monoclinic Ba2MgTi2O7 (C2/c), Mg on the Ba site
functional: ML-r²SCAN with HSE06 band edges
remark: further charges may be stable
(0/1-) charge transition level above the VBM: 4.68 eV

triclinic GdTiSiO5 (P-1), Al dopant on a Ti site
functional: ML-DD-RSH-CAM
remark: further charges may be stable
(0/1-) charge transition level above the VBM: 2.42 eV

orthorhombic Rb3InBi2 (Ibam), vacant Bi site
functional: ML-r²SCAN with HSE06 band edges
remark: further charges may be stable
(0/1-) charge transition level above the VBM: 0.66 eV

orthorhombic Ta2Ba3Se8 (Pbam), vacant Ba site
functional: ML-HSE06
remark: further charges may be stable
(0/1-) charge transition level above the VBM: 0.27 eV

orthorhombic CsBa2AlO4 (Fddd), Ba on the O site
functional: ML-r²SCAN with HSE06 band edges
remark: further charges may be stable
(0/1-) charge transition level above the VBM: 4.23 eV

Zn9Cd3Te4S8 (C2), Ni on Cd's site
functional: ML-DD-RSH-CAM
remark: further charges may be stable
(0/1-) charge transition level above the VBM: 1.97 eV

PtN2 (Pa-3), interstitial H
functional: ML-HSE06
remark: further charges may be stable
(0/1-) charge transition level above the VBM: 1.88 eV

chalcopyrite MgGeP2, Fe dopant on a Mg site
functional: ML-HSE06
remark: further charges may be stable
(0/1-) charge transition level above the VBM: 1.74 eV

orthorhombic Sr3AlGe3N7 (Amm2), Mg dopant on an Al site
functional: ML-r²SCAN with HSE06 band edges
remark: further charges may be stable
(0/1-) charge transition level above the VBM: 0.72 eV

rhombohedral Na3Ag3W2O6F6 (R-3), P dopant on an O site
functional: ML-HSE06
remark: further charges may be stable
(0/1-) charge transition level above the VBM: 1.97 eV

Th2SnSbAs3 (P-4), Ge on As's site
functional: ML-r²SCAN with HSE06 band edges
remark: further charges may be stable
(0/1-) charge transition level above the VBM: 0.01 eV

tetragonal BiVO4 (I41/a), vanadium self-interstitial
functional: ML-r²SCAN with HSE06 band edges
remark: further charges may be stable
(0/1-) charge transition level above the VBM: 2.73 eV

triclinic Na2HfSi2O7 (P-1), Pd dopant on an O site
functional: ML-HSE06
remark: further charges may be stable
(0/1-) charge transition level above the VBM: 4.26 eV

trigonal AlTiO3 (P-31m), Cl dopant on an O site
functional: ML-r²SCAN with HSE06 band edges
remark: further charges may be stable
(0/1-) charge transition level above the VBM: 2.40 eV

monoclinic Sr3Be6Ge3N10 (Pm), vacant Ge site
functional: ML-HSE06
remark: further charges may be stable
(0/1-) charge transition level above the VBM: 1.82 eV

hexagonal ScN (P63mc), vacant N site
functional: ML-r²SCAN
remark: further charges may be stable
(0/1-) charge transition level above the VBM: 3.01 eV

triclinic C8H5ClN2O6 (P-1), vacant H site
functional: ML-HSE06
remark: further charges may be stable
(0/1-) charge transition level above the VBM: 2.56 eV

K2TeO3 (P-3), interstitial H
functional: ML-DD-RSH-CAM
remark: further charges may be stable
(0/1-) charge transition level above the VBM: 5.01 eV

triclinic YTaSe3S (P-1), vacant Y site
functional: ML-r²SCAN+rVV10 with HSE06 band edges
remark: further charges may be stable
(0/1-) charge transition level above the VBM: 0.51 eV

triclinic Cu2Hg3BeAl2Te8 (P-1), vacant Te site
functional: ML-r²SCAN+rVV10 with HSE06 band edges
remark: further charges may be stable
(0/1-) charge transition level above the VBM: 0.94 eV

hexagonal Hf2N2Se (P63/mmc), Al dopant on a Hf site
functional: ML-r²SCAN with HSE06 band edges
remark: further charges may be stable
(0/1-) charge transition level above the VBM: 0.00 eV

trigonal YCuTe2 (P3m1), Al dopant on a Cu site
functional: ML-HSE06
remark: further charges may be stable
(0/1-) charge transition level above the VBM: 1.24 eV

orthorhombic Li2Ge2S5 (Pmm2), vacant S site
functional: ML-r²SCAN with HSE06 band edges
remark: further charges may be stable
(0/1-) charge transition level above the VBM: 1.99 eV

YSc3Se6 (P21/m), Mg on Sc's site
functional: ML-HSE06
remark: further charges may be stable
(0/1-) charge transition level above the VBM: 0.00 eV